A fitted model's guesses for known or invented materials.

AlO4Ti [#15], (010) face by ML-r2SCAN meta-GGA → surface energy per unit area 0.68 J/m^2
amorphous La86Hf14 oxynitride with 5% N by ML-r2SCAN+rVV10 (remark: a learned potential made the glass) → formation energy per atom (E_form) -3.57 eV atom⁻¹
Ag6Nb2NiO10Sr [#2], (1-21) face, from the bulk band edges by ML-HSE06 hybrid DFT → ionization potential (IP) 5.78 eV
CrCs2F6 [#139], neutral vacancy on the F sublattice, F-rich by ML-r2SCAN meta-GGA → E_f 2.99 eV
CaLaFeVO6 [P1], (1-20) surface, from the bulk band edges by ML-r2SCAN+U → ionization potential (IP) 5.03 eV
CaFeAuAl5 [Imm2] by ML-r2SCAN meta-GGA → shear modulus 48.0 GPa
AuCr2In2Ti [#5] by ML-r2SCAN meta-GGA → heat of formation -0.10 eV atom⁻¹
Ba3Cu2 [#164] by ML-r2SCAN meta-GGA → shear modulus 6.7 GPa